# Output of a DFT surrogate for real and hypothetical materials (not first-principles results)

1. NiCaIn$_{4}$O$_{8}$ in R3m: ML-r2SCAN meta-GGA bandgap pressure coefficient α$_{P}$ 11 meV/GPa
2. CoRuV4O12 in C2: ML-r2SCAN+U bandgap pressure coefficient α$_{P}$ -8 meV/GPa
3. Na$_{2}$CrF$_{8}$ in I$\bar{4}$2m: ML-r2SCAN meta-GGA bandgap pressure coefficient α$_{P}$ -11 meV/GPa
4. Si$_{12}$H$_{10}$Cl$_{2}$HgN$_{4}$ in P$\bar{1}$: ML-r2SCAN+rVV10 bandgap pressure coefficient α$_{P}$ -116 meV/GPa
5. LaY$_{3}$Ag$_{3}$P$_{7}$S$_{22}$ in P$\bar{3}$1c: ML-r2SCAN+rVV10 bandgap pressure coefficient α$_{P}$ -25 meV/GPa
6. Pr5Si2Cl9 in P-1: ML-r2SCAN meta-GGA (remark: 4f levels left out) bandgap pressure coefficient α$_{P}$ -32 meV/GPa
7. Ti$_{2}$Cu$_{3}$NiS$_{6}$ in Cc: ML-r2SCAN meta-GGA bandgap pressure coefficient α$_{P}$ -12 meV/GPa
8. NiSn(SbO3)2 in R-3: ML-r2SCAN+U bandgap pressure coefficient α$_{P}$ -7 meV/GPa
9. MgY$_{2}$Te$_{4}$ in I$\bar{4}$2m: ML-r2SCAN+rVV10 bandgap pressure coefficient α$_{P}$ -62 meV/GPa
10. BiBr$_{3}$ in R$\bar{3}$: ML-r2SCAN+rVV10 bandgap pressure coefficient α$_{P}$ -99 meV/GPa
11. Sr$_{2}$MgSbN in P2$_{1}$/m: ML-r2SCAN+rVV10 bandgap pressure coefficient α$_{P}$ -22 meV/GPa
12. Sr$_{2}$YMnO$_{5}$ in Cmc2$_{1}$: ML-r2SCAN meta-GGA bandgap pressure coefficient α$_{P}$ 2 meV/GPa
13. SnAg(CO$_{3}$)$_{2}$ in C2/c: ML-r2SCAN meta-GGA bandgap pressure coefficient α$_{P}$ -1 meV/GPa
14. GdP$_{5}$ in P2$_{1}$/m: ML-r2SCAN meta-GGA bandgap pressure coefficient α$_{P}$ -21 meV/GPa
15. Cd$_{4}$SiS$_{6}$ in Cc: ML-r2SCAN meta-GGA bandgap pressure coefficient α$_{P}$ 35 meV/GPa
16. VIn$_{2}$SiTe$_{2}$F$_{15}$ in C2/c: ML-r2SCAN+U bandgap pressure coefficient α$_{P}$ -22 meV/GPa